Estimated by a model fitted to DFT

compound	space group	case	theory	migration barrier [eV]
ZnS	F4̄3m	Al diffusing interstitially, zinc-blende, +1 charge state	ML-estimated DFT (r2SCAN)	1.04
Ge	Fd3̄m	O diffusing interstitially, diamond-cubic, -2 charge state	ML-estimated DFT (r2SCAN)	1.22
HfO₂	Pca2₁	Ru diffusing interstitially, polar orthorhombic, +4 charge state	ML-estimated hybrid DFT (HSE06)	3.19
SiC	P63mc	F migration by the vacancy mechanism, 4H, on C's site, paired with a vacancy of C, charge +1	surrogate DFT (r2SCAN)	3.93
MoS₂	P6₃/mmc	Sb diffusing interstitially, bulk 2H, -1 charge state	estimated DFT (r2SCAN)	1.01
SiO₂	P3₂21	H diffusing interstitially, α-quartz, +1 charge state	ML-estimated hybrid DFT (HSE06)	0.49
ZrO₂	P2₁/c	vacancy-assisted diffusion of substitutional Lu on Zr sites, monoclinic, -5 charge state	ML-predicted DFT (r2SCAN)	2.59
In₂O₃	Ia3̄	C diffusing interstitially, bixbyite, neutral	ML-DFT (r2SCAN)	2.18
GeO₂	P3₁21	P diffusing interstitially, α-quartz, +1 charge state	surrogate DFT (r2SCAN)	1.39
TiO₂	I4₁/amd	P diffusing interstitially, anatase, +3 charge state	ML-predicted hybrid DFT (HSE06)	1.78
Si	Fd3̄m	vacancy-assisted diffusion of substitutional Na on Si sites, diamond-cubic, +1 charge state	estimated hybrid DFT (HSE06)	1.95
Ga2O3	C2/m	Si migration by the interstitial mechanism, β-phase, charge 0	ML-predicted DFT (r2SCAN)	0.62
C	Fd3̄m	vacancy-assisted diffusion of substitutional Mg on C sites, diamond-cubic, -2 charge state	ML-predicted DFT (r2SCAN)	8.01
ZnSe	F-43m	Ti migration by the interstitial mechanism, zinc-blende, charge +3	ML-estimated DFT (r2SCAN)	1.42
ZnO	P6₃mc	I diffusing interstitially, wurtzite, -1 charge state	ML-DFT (r2SCAN)	0.75
HfSiO4	I41/amd	Te migration by the interstitial mechanism, zircon-type, charge -2	ML-DFT (r2SCAN)	0.68
GaAs	F4̄3m	I diffusing interstitially, zinc-blende, -1 charge state	estimated DFT (r2SCAN)	0.95
AlN	P6₃mc	Mn diffusing interstitially, wurtzite, +2 charge state	surrogate DFT (r2SCAN)	1.97
Y₃Al₅O₁₂	Ia3̄d	In diffusing interstitially, garnet, +1 charge state	ML-DFT (r2SCAN)	0.82
YF3	Pnma	Pt migration by the interstitial mechanism, orthorhombic, charge +2	ML-predicted DFT (r2SCAN)	1.96
Au	Fm3̄m	vacancy-assisted diffusion of substitutional Zn on Au sites, fcc	ML-predicted DFT (r2SCAN)	0.7
Y₂O₃	Ia3̄	vacancy-assisted diffusion of substitutional Hf on Y sites, bixbyite, -2 charge state	estimated DFT (r2SCAN)	3.15
YOF	R3̄m	vacancy-assisted diffusion of substitutional Lu on Y sites, rhombohedral, -3 charge state	surrogate DFT (r2SCAN)	3.19
Si₃N₄	P6₃/m	As diffusing interstitially, β-phase, +3 charge state	ML-hybrid DFT (HSE06)	0.31